Output of a DFT surrogate for materials that may not exist.

Calculations on NH$_{4}$KNi$_{2}$F$_{6}$ [Pmn2$_{1}$, no. 31] with ML-QSGW yield a predicted band gap of 9.3 eV. With ML-r2SCAN+rVV10, we obtain for C$_{12}$H$_{12}$RuN$_{8}$ [Cm, no. 8] an electron effective mass of 8 electron masses. With ML-r2SCAN+rVV10, without spin-orbit coupling, averaged at 300 K, over all directions, we obtain for PbS$_{2}$ (lead(IV) sulfide) [Fdd2, no. 43] a mean hole mass of 1.0 mₑ. With ML-HSE06 hybrid DFT, we obtain for NaZrPtSn [F-43m, no. 216] a predicted band gap of 0.0 eV. Calculations on an YGa contact to diamond(110) with ML-r2SCAN with HSE06 band edges (remark: this method failed a lab check) yield an electron barrier of 4.2 eV. Calculations on Sr$_{2}$NiTeO$_{6}$ [P-1, no. 2] with ML-r2SCAN0 (remark: without LO-TO splitting) yield a highest zone-center phonon of 778 cm⁻¹. With ML-r2SCAN+rVV10, we obtain for Na$_{3}$YBi$_{2}$Sb$_{2}$TeSe$_{8}$ [C2/m, no. 12] a predicted band gap of 1.2 eV. With ML-r2SCAN meta-GGA, we obtain for Ca$_{2}$ZnIn$_{8}$ [P4/mmm, no. 123] a shear modulus of 17 GPa. With ML-r2SCAN meta-GGA, we obtain for the (001) face of Ru$_{2}$Be$_{2}$Ga [P1, no. 1] a work function of 4.6 eV. With ML-r2SCAN with HSE06 band edges, we obtain for a rhodium dioxide contact to 6H-SiC(0001) (remark: this method failed a lab check) an electron barrier of 1.6 eV. With ML-HSE06 on a learned potential's paths, we obtain for Te migration by the interstitial mechanism in RaIn4Te7 [Pc] (path: the easiest) a migration barrier of 0.5 eV. Calculations on gallium nitride covered by a-Ta$_{0.8}$Si$_{0.2}$O$_{2.06}$N$_{0.23}$ with ML-r2SCAN with hybrid band edges (remark: a learned potential made the glass; this method failed a lab check) yield an electron barrier of 1.2 eV.